# ML estimates (not calculations)

Be3Cd12S20Si2 (space group P-1) by ML-DFT-r2SCAN → clamped-ion permittivity ε_∞ computed with the r2SCAN functional 5.55
Na2Pb3S6Zr (space group C2/m) by ML-DFT-r2SCAN → clamped-ion permittivity ε_∞ computed with the r2SCAN functional 8.2
SbScSe3 (space group Pnma) by ML-r2SCAN and r2SCAN+rVV10 → optical dielectric constant 10.0
BaO4S (space group Cmcm) by ML-DFT-HSE06 → optical dielectric constant 2.50
MgAl(HPO4)(PO4)·2H2O (space group P2_1) by ML-DFT-HSE06 → optical dielectric constant 2.28
As2Sr3 (space group I-42d) by ML-DFT-r2SCAN → clamped-ion permittivity ε_∞ computed with the r2SCAN functional 7.95
Mg3P2 (space group P4_2/nmc) by ML-r2SCAN and r2SCAN+rVV10 → optical dielectric constant 6.49
CaGe2O6Zn (space group C2/c) by ML-DFT-HSE06 → optical dielectric constant 3.27
LaO48Sc7Sr16W8 (space group P-1) by ML-HSE06, on the structure from r2SCAN+U+rVV10 → optical dielectric constant 4.83
OPrRbS (space group R-3m) by ML-r2SCAN and r2SCAN+rVV10 → optical dielectric constant 4.10
Ca8S5Sn2Te5 (space group Imm2) by ML-DFT-r2SCAN → optical dielectric constant 9.0
CoInLaO5 (space group P-1) by ML-DFT-HSE06 → optical dielectric constant 5.10